Approximate values from a learned model for materials that may not exist (not calculations):

In0.0625Ga0.9375As0.625P0.375/Si0.59375Ge0.40625 on Ge(110) was studied in ML-HSE06+SOC (remark: this method failed a lab check), where its ΔEc (Si0.59375Ge0.40625 relative to In0.0625Ga0.9375As0.625P0.375) equals -0.27 eV. Within ML-HSE06+SOC, Al0.8125Ga0.1875P/AlP on a (001) In0.25Ga0.75As substrate (remark: this method failed a lab check) is found to have a ΔEc (AlP relative to Al0.8125Ga0.1875P) of -0.06 eV. Within ML-HSE06+SOC, AlAs0.875P0.125/In0.25Al0.6875Ga0.0625As on a (001) InP substrate (remark: this method failed a lab check) is found to have a ΔEc (In0.25Al0.6875Ga0.0625As relative to AlAs0.875P0.125) of 0.24 eV. Within ML-HSE06+SOC, GaAs0.625Sb0.375/In0.125Al0.875As0.625Sb0.375 on a (110) InP substrate (remark: this method failed a lab check) is found to have a ΔEc (In0.125Al0.875As0.625Sb0.375 relative to GaAs0.625Sb0.375) of 0.56 eV. Within ML-HSE06+SOC, In0.75Ga0.25As0.8125Sb0.1875/In0.75Al0.25P on InP(001) (remark: this method failed a lab check) is found to have a ΔEc (In0.75Al0.25P relative to In0.75Ga0.25As0.8125Sb0.1875) of 0.71 eV. Within ML-HSE06+SOC, In0.4375Al0.375Ga0.1875As/Al0.5625Ga0.4375As0.375Sb0.625 on a (001) InP substrate (remark: this method failed a lab check) is found to have a ΔEc (Al0.5625Ga0.4375As0.375Sb0.625 relative to In0.4375Al0.375Ga0.1875As) of 0.67 eV. Within ML-HSE06+SOC, In0.5Ga0.5As/Ge0.875Sn0.125 on GaAs(001) (remark: this method failed a lab check) is found to have a ΔEc (Ge0.875Sn0.125 relative to In0.5Ga0.5As) of 0.20 eV. Within ML-HSE06+SOC, InAs0.875Sb0.125/In0.0625Ga0.9375Sb on a (001) InAs substrate (remark: this method failed a lab check) is found to have a ΔEc (In0.0625Ga0.9375Sb relative to InAs0.875Sb0.125) of 0.84 eV. Within ML-HSE06+SOC, In0.4375Al0.5625As/ZnS0.6875Se0.0625Te0.25 on a (110) ZnSe substrate (remark: this method failed a lab check) is found to have a ΔEc (ZnS0.6875Se0.0625Te0.25 relative to In0.4375Al0.5625As) of 0.01 eV. GaN/In0.3125Al0.375Ga0.3125N on a (0001) AlN substrate was studied in ML-HSE06+SOC (remark: this method failed a lab check), where its ΔEc (In0.3125Al0.375Ga0.3125N relative to GaN) equals -0.54 eV. In0.375Ga0.625As/In0.5Al0.25Ga0.25As on a (001) In0.28Ga0.72As substrate was studied in ML-HSE06+SOC (remark: this method failed a lab check), where its ΔEc (In0.5Al0.25Ga0.25As relative to In0.375Ga0.625As) equals 0.21 eV. In0.1875Ga0.8125As/GaSb on GaAs(110) was studied in ML-HSE06+SOC (remark: this method failed a lab check), where its ΔEc (GaSb relative to In0.1875Ga0.8125As) equals 0.15 eV. InAs0.75P0.25/In0.25Ga0.75As0.25Sb0.75 on In0.75Al0.25As0.1875P0.8125(001) was studied in ML-HSE06+SOC (remark: this method failed a lab check), where its ΔEc (In0.25Ga0.75As0.25Sb0.75 relative to InAs0.75P0.25) equals 0.60 eV. Within ML-HSE06+SOC, In0.375Al0.375Ga0.25As/In0.125Ga0.875As0.8125P0.1875 on a (001) GaAs0.6875Sb0.3125 substrate (remark: this method failed a lab check) is found to have a ΔEc (In0.125Ga0.875As0.8125P0.1875 relative to In0.375Al0.375Ga0.25As) of -0.14 eV. Al0.75Ga0.25N/In0.1875Ga0.8125N on a (0001) GaN substrate was studied in ML-HSE06+SOC (remark: this method failed a lab check), where its ΔEc (In0.1875Ga0.8125N relative to Al0.75Ga0.25N) equals -1.42 eV. Ge/Al0.8125Ga0.1875As on a (001) In0.375Al0.625As substrate was studied in ML-HSE06+SOC (remark: this method failed a lab check), where its ΔEc (Al0.8125Ga0.1875As relative to Ge) equals 0.34 eV. Within ML-HSE06+SOC, MgS0.25Se0.75/In0.3125Al0.6875As on a (110) GaAs substrate (remark: this method failed a lab check) is found to have a ΔEc (In0.3125Al0.6875As relative to MgS0.25Se0.75) of -0.13 eV. ZnSe/AlAs0.3125P0.6875 on a (001) GaP substrate was studied in ML-HSE06+SOC (remark: this method failed a lab check), where its ΔEc (AlAs0.3125P0.6875 relative to ZnSe) equals -0.35 eV. Within ML-HSE06+SOC, GaAs/Zn0.625Cd0.375S0.375Se0.625 on a (110) GaAs substrate (remark: this method failed a lab check) is found to have a ΔEc (Zn0.625Cd0.375S0.375Se0.625 relative to GaAs) of -0.22 eV. Hg0.25Zn0.75S0.6875Se0.1875Te0.125/Si0.71875Ge0.28125 on a (110) GaAs substrate was studied in ML-HSE06+SOC (remark: this method failed a lab check), where its ΔEc (Si0.71875Ge0.28125 relative to Hg0.25Zn0.75S0.6875Se0.1875Te0.125) equals 0.15 eV. Within ML-HSE06+SOC, MgS/In0.1875Ga0.8125As on InP(001) (remark: this method failed a lab check) is found to have a ΔEc (In0.1875Ga0.8125As relative to MgS) of -1.06 eV. Si0.625Ge0.25Sn0.125/Si0.71875Ge0.28125 on a (001) Si0.5Ge0.5 substrate was studied in ML-HSE06+SOC (remark: this method failed a lab check), where its ΔEc (Si0.71875Ge0.28125 relative to Si0.625Ge0.25Sn0.125) equals -0.13 eV. Within ML-HSE06+SOC, In0.25Ga0.75As0.75Sb0.25/Al0.375Ga0.625As on a (001) InP substrate (remark: this method failed a lab check) is found to have a ΔEc (Al0.375Ga0.625As relative to In0.25Ga0.75As0.75Sb0.25) of 0.40 eV. Within ML-HSE06+SOC, Si/Al0.1875Ga0.8125As0.75P0.25 on GaAs(001) (remark: this method failed a lab check) is found to have a ΔEc (Al0.1875Ga0.8125As0.75P0.25 relative to Si) of 0.82 eV.